formula, symmetry, method, effective mass of holes [mₑ]
monoclinic Sr₂Y₆Cu₃IrO₁₆, No. 12, ML-DFT (r2SCAN), 5
monoclinic Cs₂Ce₂US₆, No. 12, ML-r2SCAN+rVV10, 29
K2Rb4SiHg3Ge2O12, Cm, ML-r2SCAN+rVV10, 4
orthorhombic RbNbB₂O₆, No. 36, ML-DFT (r2SCAN), 3.2